Rough figures, taken from calculations and perturbed at random

| compound | case | method | 0/-2 thermodynamic level below the CBM [eV] |
|---|---|---|---|
| m-HfO2 | first-neighbour pair formed by Sc on the Hf sublattice and Cu at an interstitial site | approximate HSE06 | 0.99 |